# Estimates from a network trained on simulations for known or invented materials

Ba3O2S [C2/c, no. 15]
functional: ML-r²SCAN+rVV10
stiffness coefficient c13: 36 GPa

Ra10Se2S3O5 [P-1]
functional: ML-r²SCAN+rVV10 and r²SCAN
stiffness coefficient c13: 30 GPa

Rh2NdP2 [P3_221, no. 154]
functional: ML-DFT (r2SCAN)
stiffness coefficient c13: 121 GPa

Ti2Zr3W2 [R-3m]
functional: ML-DFT (r2SCAN)
stiffness coefficient c13: 103 GPa